Surrogate-model predictions

Q: What does ML-estimated hybrid DFT (HSE06) give for a C-on-In substitution paired with a Cl-on-P substitution in InP?
A: The binding energy (positive if they attract) (Fermi level at the valence band's top) is 0.17 eV.